ML-r2SCAN+rVV10 with HSE06 band edges gives R-3m Bi(0001) on top of Aem2 Bi<sub>2</sub>TeO<sub>5</sub>(100) (remark: this method failed a lab check) an electron barrier of 0.88 eV.
ML-r2SCAN+rVV10 with HSE06 band edges predicts that Fm-3m Pb(100) on top of P4<sub>2</sub>/mnm MgF<sub>2</sub>(100) (remark: this method failed a lab check) has an electron barrier of 1.77 eV.
ML-r2SCAN+rVV10 with HSE06 band edges gives P-62m TaN(11-20) on top of Fm-3m GeTe(100) (remark: this method failed a lab check) an electron barrier of 0.64 eV.
ML-r2SCAN+rVV10 with HSE06 band edges predicts that Pm-3m ScPt<sub>3</sub>(100) on top of Ibam Ba<sub>2</sub>ZnSb<sub>2</sub>(110) (remark: this method failed a lab check) has an electron barrier of 0.28 eV.
ML-r2SCAN+rVV10 with HSE06 band edges predicts that Fm-3m Pt(100) on Pmn21 Ag3PSe4(010) (remark: this method failed a lab check) has an electron barrier of 0.78 eV.
ML-r2SCAN+rVV10 with HSE06 band edges predicts that P6<sub>3</sub>/mcm Mn<sub>5</sub>Ge<sub>3</sub>(0001) on top of Pnma SrHfO<sub>3</sub>(010) (remark: this method failed a lab check) has an electron barrier of 2.05 eV.
ML-r2SCAN+rVV10 with HSE06 band edges predicts that Im-3m V(110) on top of Pmc2<sub>1</sub> AlGaN<sub>2</sub>(010) [wurtzite (10-10)], fit 2 (remark: this method failed a lab check) has an electron barrier of 1.64 eV.
ML-r2SCAN+rVV10 with HSE06 band edges gives Pm-3m ZrRu(110) on Cmc21 K2Se3(100) (remark: this method failed a lab check) an electron barrier of 0.81 eV.